Surrogate-model predictions

Within ML-r2SCAN+rVV10, a film of NaCl-type ErAs (100) on tetragonal CuInSe2 (110) (remark: this method failed a lab check: work of separation) is found to have a work of separation per unit area of 0.85 J/m2.

Within ML-r2SCAN+rVV10, a film of hexagonal MoN (11-20) on trigonal TiTe2 (0001) is found to have a work of separation per unit area of 1.25 J/m2.

Within ML-r2SCAN+rVV10, a film of cubic Nb3Ge (100) on CsCl-type SmRh (100) is found to have a work of separation per unit area of 4.76 J/m2.

Within ML-r2SCAN+rVV10, a film of rhombohedral AgScO2 (01-12) on rhombohedral NaRhO2 (10-14) is found to have a work of separation per unit area of 2.01 J/m2.

a film of hexagonal ScB2 (11-20) on α-GaGeTe (0001) was studied in ML-r2SCAN+rVV10 (remark: this method failed a lab check: work of separation), where its work of separation per unit area equals 0.74 J/m2.

Within ML-r2SCAN+rVV10, a film of tetragonal Hf3Ge2 (110) on cubic Nb3Al2C (110) is found to have a work of separation per unit area of 4.47 J/m2.

a film of trigonal HfTe2 (0001) on trigonal SnS2 (0001) was studied in ML-r2SCAN+rVV10 (remark: this method failed a lab check: work of separation), where its work of separation per unit area equals 0.21 J/m2.

Within ML-r2SCAN+rVV10, a film of tetragonal Bi2O2Te (103) on cubic CsAu (110) is found to have a work of separation per unit area of 0.61 J/m2.

a film of rhombohedral RbSmS2 (10-14) on rhombohedral KHoS2 (10-14) was studied in ML-r2SCAN+rVV10, where its work of separation per unit area equals 1.07 J/m2.

P21/m MoTe2(001) on R3m KBrO3(11-20) was studied in ML-r2SCAN+rVV10 (remark: this method failed a lab check: work of separation), where its work of separation per unit area equals 0.24 J/m2.

a film of hexagonal Cr2AlC (0001) on hexagonal LaZn5 (0001) was studied in ML-r2SCAN+rVV10, where its work of separation per unit area equals 4.07 J/m2.

a film of bcc Nb (110) on cubic BP (100) was studied in ML-r2SCAN+rVV10 (remark: this method failed a lab check: work of separation), where its work of separation per unit area equals 4.08 J/m2.

a film of Sr (111) on tugarinovite-type WO2 (111) was studied in ML-r2SCAN+rVV10 (remark: this method has passed no lab check, and failed one on pairs that react), where its interface separation energy equals 1.8 J/m2.

Within ML-r2SCAN+rVV10, a film of cubic Nb3Sn (111) on hexagonal SrCuAs (0001) (remark: this method failed a lab check: work of separation) is found to have a work of separation per unit area of 1.93 J/m2.

Within ML-r2SCAN+rVV10, a film of orthorhombic Li2PdO2 (011) on tetragonal RbN3 (101) is found to have a work of separation per unit area of 0.41 J/m2.

Within ML-r2SCAN+rVV10, a film of β′-TaRu (111) on rhombohedral SrCN2 (01-12) (remark: this method failed a lab check: work of separation) is found to have a work of separation per unit area of 1.65 J/m2.